According to ML-r²SCAN+rVV10, AsPSe4Te3Y4 (space group P2/m) has an ε″ (interband, 1.5 eV) of 5.06.
According to ML-r²SCAN+rVV10 shifted to the HSE06 gap, Pt(ClO3)2 (space group P21/c) has an index of refraction at 589 nm of 2.07.
According to ML-r²SCAN and HSE06, CaS4Sn3 (space group R3) has a maximum e_33 over all directions of 1.26 C/m².
According to ML-DFT (r2SCAN), Ga2Pd5Y (space group Immm) has a N(E_F) of 0.344 per eV per atom.